Crystal & Space group & Method & Isochoric specific heat at 298 K [J/(g K)] \\
\hline
orthorhombic Mn$_3$WO$_8$ & Pna2$_1$ & ML-r²SCAN+U & 0.457 \\
rhombohedral Ca$_3$La$_{12}$MgSn$_3$Te$_{19}$ & R3m & ML-r²SCAN+rVV10 & 0.202 \\
monoclinic Sr$_2$Y$_2$O$_5$ & C2/m & ML-r²SCAN+U & 0.438 \\
triclinic Ag$_{14}$Sn$_2$Te$_9$ & P$\bar{1}$ & ML-r²SCAN+rVV10 & 0.211 \\
AgScW2O8 & P-1 & ML-r2SCAN & 0.345 \\
cubic MoPd$_6$ & Fm$\bar{3}$m & ML-r2SCAN & 0.227 \\
K3PtH5 & P63/mmc & ML-r2SCAN & 0.432 \\
monoclinic Ba1 F7 Ta1 & P2_1/m & ML-r2SCAN & 0.418 \\
Ba2Ca(BO3)2 & R-3m & ML-r2SCAN & 0.447 \\
orthorhombic Sn$_4$F$_2$O$_3$ & P2$_1$2$_1$2$_1$ & ML-r²SCAN+rVV10 & 0.348 \\
tetragonal BaTaO$_2$N & P4mm & ML-r2SCAN & 0.273 \\
tetragonal InGa$_2$Mo$_2$Ir$_5$ & I4/mmm & ML-r2SCAN & 0.169 \\
rhombohedral Mg$_3$Al$_7$O$_{13}$F & R3c & ML-r2SCAN & 0.820 \\
orthorhombic Ni$_3$Bi$_7$O$_{17}$ & Pmmn & ML-r2SCAN & 0.288 \\
orthorhombic Zr$_{12}$Sc$_4$CuC$_{14}$ & Cmmm & ML-r2SCAN & 0.401 \\
trigonal YHfNbO$_6$ & P$\bar{3}$1c & ML-r2SCAN & 0.373 \\
monoclinic ZnAs$_2$ & - & ML-r2SCAN & 0.325 \\
triclinic NaLi$_2$CoF$_6$ & P1 & ML-r²SCAN+U & 0.99 \\
rhombohedral (HfH$_6$N$_3$)(BF$_4$) & R3m & ML-r²SCAN+rVV10 & 0.660 \\
cubic Cs$_2$LiFeF$_6$ & Fm$\bar{3}$m & ML-r²SCAN+U & 0.504 \\
monoclinic Al$_5$Fe$_2$O$_{12}$ & C2/m & ML-r²SCAN+U & 0.731 \\
orthorhombic Ba$_2$SeTe & Pca2$_1$ & ML-r²SCAN+rVV10 & 0.204 \\
tetragonal Mg$_5$Bi$_3$F & I4/mcm & ML-r²SCAN+rVV10 & 0.275 \\
Ta3Al2Pt2W & C2/m & ML-r2SCAN & 0.160 \\